Estimated by a model fitted to DFT

With ML-predicted HSE06, we obtain for the Co–Si complex (Co_i–Si_Hf) in monoclinic HfO2 (P2_1/c) an E_b for neutral defects (positive means attraction) of 1.24 eV.
With estimated HSE06, we obtain for Mg on C's site next to Sr on Si's site in 4H-SiC (P63mc) an E_b for Mg_C[-] + Sr_Si[2-] → (Mg_C–Sr_Si)[3-] (positive means attraction) of 0.37 eV.
Calculations on the Zr–O complex (Zr_Ga–O_N) in hexagonal GaN with surrogate HSE06 yield an E_b for neutral defects (positive means attraction) of -0.15 eV.
Calculations on the Ta–Mo complex (Ta_Ga–Mo_Ga) in β-Ga2O3 (C2/m) with ML-HSE06 yield an E_b for E_F at midgap (positive means attraction) of -0.59 eV.
Calculations on S on O's site next to Sb on Si's site in α-quartz SiO2 (P3221) with ML-predicted HSE06 yield an E_b for S_O[0] + Sb_Si[-] → (S_O–Sb_Si)[-] (positive means attraction) of 1.24 eV.
With ML-predicted HSE06, we obtain for Te on O's site next to interstitial vanadium (V, which isn't a vacancy) in theta-Al2O3 (C2/m) an E_b for E_F at midgap (positive means attraction) of 0.4 eV.
Calculations on Be on Ga's site next to interstitial Cu in zinc-blende GaAs (F-43m) with surrogate HSE06 yield an E_b for E_F at the CBM (positive means attraction) of 0.53 eV.